Surrogate-model predictions

Cl on C's site next to interstitial N in 4H-SiC (P63mc) was studied in ML-HSE06 (remark: shallow levels aren't counted), where its (2+/1+) CTL above the VBM equals 1.99 eV.
Within ML-estimated HSE06, a defect pair of Li replacing Al and Sn replacing Al in wurtzite aluminium nitride (remark: shallow levels aren't counted) is found to have a (1+/0) CTL above the VBM of 0.67 eV.
Within estimated HSE06, a defect pair of C replacing O and Re replacing Zr in monoclinic zirconium oxide (P21/c) (remark: shallow levels aren't counted) is found to have a (3+/1+) CTL above the VBM of 2.34 eV.
A defect pair of F replacing O and interstitial C in theta-aluminium oxide was studied in ML-estimated HSE06, where its pair binding energy (p-type limit, EF = Ev, > 0 is attractive) equals -1.51 eV.
Within estimated HSE06, Nb on Zn's site next to interstitial H in zinc-blende ZnS (F-43m) is found to have a pair binding energy (p-type limit, EF = Ev, > 0 is attractive) of -0.29 eV.
Within estimated HSE06, a defect pair of interstitial Cr and interstitial Ni in diamond cubic elemental silicon is found to have a pair binding energy (Cr(i)^{•} + Ni(i)^{×} → (Cr(i)-Ni(i))^{•}, > 0 is attractive) of 0.22 eV.
A defect pair of Fe replacing Si and a Si vacancy in low quartz (silicon dioxide) was studied in ML-HSE06 (remark: shallow levels aren't counted), where its (0/1-) CTL above the VBM equals 2.37 eV.
W on Ga's site next to interstitial Mn in beta-Ga2O3 (C2/m) was studied in ML-predicted HSE06 (remark: shallow levels aren't counted), where its (3+/2+) CTL below the CBM equals 2.11 eV.
Within surrogate HSE06, a defect pair of Lu replacing Hf and interstitial Cr in o-hafnium dioxide (Pca21) is found to have a pair binding energy (Lu(Hf)′ + Cr(i)′ → (Lu(Hf)-Cr(i))′′, > 0 is attractive) of 0.09 eV.
Within surrogate HSE06, S hopping between interstitial positions in rutile stannic oxide (net charge 0) is found to have a migration barrier of 0.77 eV.
Within surrogate HSE06, a defect pair of Be replacing Ti and Sc replacing Ti in tetragonal strontium titanium oxide (I4/mcm) is found to have a pair binding energy (Be(Ti)^{×} + Sc(Ti)′ → (Be(Ti)-Sc(Ti))′, > 0 is attractive) of 0.18 eV.
Within ML-estimated r2SCAN, W hopping between interstitial positions in α-quartz germanium oxide (net charge +6) is found to have a migration barrier of 1.78 eV.
Within ML-estimated HSE06, S hopping between interstitial positions in zinc-blende gallium(III) phosphide (singly positive) is found to have a migration barrier of 1.34 eV.
Within ML-predicted HSE06, a defect pair of Nb replacing Ga and interstitial H in zinc-blende gallium(III) arsenide (remark: shallow levels aren't counted) is found to have a (1+/0) CTL above the VBM of 0.92 eV.
A defect pair of W replacing Hf and interstitial Li in hafnium zirconate (HfZrO4) (Pc) (alloy with ordered site occupancy) was studied in ML-HSE06, where its pair binding energy (W(Hf)^{•} + Li(i)^{•} → (W(Hf)-Li(i))^{••}, > 0 is attractive) equals 0.08 eV.
Sn on B's site next to interstitial Be in BN (F-43m) was studied in ML-predicted HSE06, where its pair binding energy (n-type limit, EF = Ec, > 0 is attractive) equals 1.66 eV.